Surrogate-model predictions

Formula	Case	Method	E_bind for (Zn_Ga–Cr_i)^{2+} formed from Zn_Ga^{-} + Cr_i^{3+} (> 0 is attractive) [eV]
wurtzite GaN	(Zn_Ga–Cr_i) defect complex	estimated HSE06	2.11